a-Se67Sb22Si11 / ML-r2SCAN with HSE06's shift (remark: a learned potential made the glass; this method failed a lab check) / estimated Tauc band gap 1.6 eV
ThAs12P2Ru4Au (space group P21) / ML-DFT-r2SCAN / estimated band-gap energy 0.4 eV
amorphous Si73Al18Ti9 oxide / ML-r2SCAN+rVV10 (remark: a learned potential made the glass) / Young's modulus (Y) 70 GPa
In1 Mg5 Zn4 (space group P4/mmm) / ML-DFT-r2SCAN / elastic shear modulus 21 GPa
Ca1 Ni2 Si2 (space group I4/mmm), one nickel and one silicon atom with their lattice sites swapped, charge: 0 / ML-DFT-r2SCAN / formation energy of a close antisite pair 1.7 eV
Br1 Cl1 Cs2 F4 Os1 (space group C2/c) / ML-DFT-HSE06 / estimated band-gap energy 2.2 eV
Ge0.875Sn0.125/Si0.3125Ge0.6875, pseudomorphic on GaAs(001) / ML-HSE06 + spin-orbit coupling (remark: this method failed a lab check) / ΔEc (Si0.3125Ge0.6875 relative to Ge0.875Sn0.125) 0.0 eV
Ac3Si6N11 (space group P4bm) / ML-DFT-r2SCAN / incompressibility 160 GPa
CoAl(110)/β-silicon nitride-structured Si3N4(0001) / ML-r2SCAN+rVV10 (remark: this method failed a lab check) / reversible work per unit area to separate the interface into two free surfaces 2.1 J/m2
Cr3Ga/Ge(110) metal-semiconductor junction / ML-DFT-r2SCAN / specific interface energy γi 1.5 J/m2
amorphous Hf72Al28 oxynitride with 65% N / ML-r2SCAN with HSE06's shift (remark: a learned potential made the glass; this method failed a lab check) / estimated Tauc band gap 3.2 eV
Ba2OSe (space group Pnma), (101) surface / ML-r2SCAN+U / surface energy σ 0.4 J/m2
Al4AsP3 (space group P-43m) / ML-DFT-r2SCAN / static εr 10
BaLa2In2O7 (space group P42/mnm), F on O's site / ML-r2SCAN with HSE06 band edges (remark: further charges may be stable) / ε(0/+) − Ev 4.0 eV
Ru1 Ta4 Te4(110) slab (space group Ibam) / an ML model of the study of adsorption in HSE06+D4 (starting from r2SCAN's structures) / H* adsorption energy ΔE_ads (hybrid DFT, HSE06+D4) -0.1 eV
Ga1 Ge1 Mn4 Zn2 (space group P-6m2), neutral Zn vacancy defect, Zn-rich / ML-DFT-r2SCAN / defect formation energy 1.2 eV